Estimated by a model fitted to DFT

| Crystal | Functional | Remark | Result |
|---|---|---|---|
| RuAl(110) on TiO2-ended BaTiO3(001) (cubic perovskite structure) | ML-r2SCAN+rVV10 | this method failed a lab check: a work of adhesion's change between two substrates | ideal work of separation (W_sep) 1.99 J m-2 |
| cubic YPt3(111)/orthorhombic Ca2SnO4(010) | ML-r2SCAN+rVV10 | this method failed a lab check: work of separation | separation work 2.12 J m-2 |
| cubic Rb3AuO(100)/tetragonal AgAuF4(100) | ML-r2SCAN+rVV10 | - | separation work 1.3 J m-2 |
| orthorhombic Pt2Ge3(100)/tetragonal Mo2N(100) | ML-r2SCAN+rVV10 | - | separation work 2.97 J m-2 |
| full-Heusler Co2FeGa(100)/hexagonal Pt2Si3(0001) | ML-r2SCAN+rVV10 | - | separation work 3.52 J m-2 |
| WC-type ZrTe(10-11)/tetragonal AlInAs2(100) [zincblende (110)] | ML-r2SCAN+rVV10 | this method failed a lab check: work of separation | separation work 1.57 J m-2 |
| Fm-3m NbN(100) on P63/mmc AuSn(10-11) | ML-r2SCAN+rVV10 | - | separation work 1.56 J m-2 |
| tetragonal Mn3Ga(001)/tetragonal Ba3TiS5(001) | ML-r2SCAN+rVV10 | this method failed a lab check: work of separation | separation work 0.99 J m-2 |
| rhombohedral Y2C(0001)/cubic GaN(111)A | ML-r2SCAN+rVV10 | this method failed a lab check: work of separation | separation work 3.66 J m-2 |
| cubic TaC(100)/hexagonal Co(10-11) | ML-r2SCAN+rVV10 | - | separation work 3.1 J m-2 |
| cubic SrHg(110)/trigonal Nd2O2S(0001) | ML-r2SCAN+rVV10 | this method failed a lab check: work of separation | separation work 0.79 J m-2 |
| F-43m InSb(100) on R-3m YOF(0001) | ML-r2SCAN+rVV10 | - | separation work 0.28 J m-2 |
| interface between AgMg(110) and Ta-terminated TaN(0001) (ε-TaN structure) | ML-r2SCAN+rVV10 | this method has passed no lab check, and failed one on pairs that react | ideal work of separation (W_sep) 3.62 J m-2 |
| Ca(001) on Mo2B(101) (CuAl2 structure) | ML-r2SCAN+rVV10 | this method has passed no lab check, and failed one on pairs that react | ideal work of separation (W_sep) 2.19 J m-2 |
| C2/m CuNbO3(021) on P-3m1 BaMg2P2(10-11) | ML-r2SCAN+rVV10 | - | separation work 1.21 J m-2 |
| Cmmm BiTi8O7(010) on P4/mmm TiAl(101) | ML-r2SCAN+rVV10 | - | separation work 2.4 J m-2 |
| cubic HgF2(110)/tetragonal MnF2(110) | ML-r2SCAN+rVV10 | - | separation work 0.83 J m-2 |
| P63/mmc CuS(0001) on Cmcm CaPtO3(010) | ML-r2SCAN+rVV10 | this method failed a lab check: work of separation | separation work 2.04 J m-2 |
| Pm-3n Nb3Te(110) on Pm-3m LuMg(110) | ML-r2SCAN+rVV10 | - | separation work 3.27 J m-2 |
| A15 Nb3Au(100)/β-Co(110) | ML-r2SCAN+rVV10 | - | separation work 4.28 J m-2 |
| rhombohedral PdCoO2(01-12)/cubic TiNiSn(110) | ML-r2SCAN+rVV10 | this method failed a lab check: work of separation | separation work 3.37 J m-2 |
| orthorhombic Ni2Si(101)/rhombohedral Ca2PI(0001) | ML-r2SCAN+rVV10 | this method failed a lab check: work of separation | separation work 0.47 J m-2 |
| layered perovskite Ca3Ti2O7(100)/hexagonal CuScO2(11-20) | ML-r2SCAN+rVV10 | - | separation work 1.59 J m-2 |
| tetragonal W2B(101)/hexagonal MoN(10-11) | ML-r2SCAN+rVV10 | - | separation work 5.25 J m-2 |
| marcasite-type NiSb2(010)/rhombohedral Sr2NBr(10-11) | ML-r2SCAN+rVV10 | this method failed a lab check: work of separation | separation work 0.53 J m-2 |
| L12 ThRh3(100)/rhombohedral GeTe(11-20) | ML-r2SCAN+rVV10 | this method failed a lab check: work of separation | separation work 3.61 J m-2 |
| monoclinic HfZrO4(10-2) [ferroelectric hafnia (210)]/orthorhombic RuP2(010) | ML-r2SCAN+rVV10 | - | separation work 1.23 J m-2 |
| hexagonal CuS(0001)/rhombohedral YOF(0001) | ML-r2SCAN+rVV10 | this method failed a lab check: work of separation | separation work 0.54 J m-2 |
| trigonal La2O2S(01-11)/PbFCl-type LaSF(101) | ML-r2SCAN+rVV10 | - | separation work 1.17 J m-2 |
| cubic LaCd(110)/hexagonal Zn(0001) | ML-r2SCAN+rVV10 | - | separation work 1.77 J m-2 |
| cubic SrHg(111)/β-Mn-type Mo3Al2C(100) | ML-r2SCAN+rVV10 | - | separation work 2.23 J m-2 |
| Fm-3m Ar(100) on F-43m AlSb(110) | ML-r2SCAN+rVV10 | - | separation work 0.13 J m-2 |